Estimated by a model fitted to DFT

formula; theory; remark; W_sep [J m⁻²]
I4/mmm TiGa3(112) on I41/amd TiO2(112); ML-predicted r2SCAN+rVV10; this method failed a lab check: work of separation; 1.2